Formula & Space group & Functional & Tensile surface stress averaged over directions [N/m] \\
\hline
Cu8ZnGe2(103) surface & No. 71 & ML-r²SCAN & 2.1 \\
Hf2TiNbO(102) surface & No. 123 & ML-r²SCAN & 2.1 \\